crystal, symmetry, theory, spectral reflectance R(λ) at 633 nm [%]
Ag3SiS4, "I-42m, tetragonal", ML-DFT-r2SCAN, 8.8
AuMg11Ca, "C2/m, monoclinic", ML-DFT-r2SCAN, 81.1
Ba2Al2Zn, C2/m, ML-DFT-r2SCAN, 48.8
AlRh3, "I4/mmm, tetragonal", ML-DFT-r2SCAN, 67.4
GaAl3Lu2Gd6Ge4, "C2/m, monoclinic", ML-DFT-r2SCAN, 48.3
Pd3BaSi6, "Cmcm, orthorhombic", ML-DFT-r2SCAN, 55.7
GaAgIrLa2, "P2_1/m, monoclinic", ML-DFT-r2SCAN, 51.9
Pd2LaSi, "Pnma, orthorhombic", ML-DFT-r2SCAN, 52.5
AgMnPt, "Cmcm, orthorhombic", ML-DFT-r2SCAN, 57.6
Rh3SnSc2, "Cmmm, orthorhombic", ML-DFT-r2SCAN, 48.5
ScSn3Pb3S8, "R-3m, rhombohedral", ML-DFT-r2SCAN, 37.4
Bi2La3Te, "P2/m, monoclinic", ML-r2SCAN+rVV10, 34.9
AlZnPdRu, "Pmmm, orthorhombic", ML-DFT-r2SCAN, 51.0
AlGaSi2Ag10, P4/mmm, ML-DFT-r2SCAN, 74.0
Pt8P, "I4/mmm, tetragonal", ML-DFT-r2SCAN, 70.8
Pd2YGe2, "I4/mmm, tetragonal", ML-DFT-r2SCAN, 53.7
CrNi5Pt2, Pbam, ML-DFT-r2SCAN, 69.4
Rh32PtCu7, "Cmc2_1, orthorhombic", ML-DFT-r2SCAN, 78.9
HfMgMnCo, F-43m, ML-DFT-r2SCAN, 48.9
MnBe4, Pnnm, ML-DFT-r2SCAN, 51.7
Zr9O2, I41/amd, ML-DFT-r2SCAN, 56.8
Ca2GaNiSn12Au4, P2/m, ML-DFT-r2SCAN, 67.7
TaW14Mo, Cmmm, ML-DFT-r2SCAN, 57.3
Ga3Pt4Sc, "R-3m, rhombohedral", ML-DFT-r2SCAN, 60.9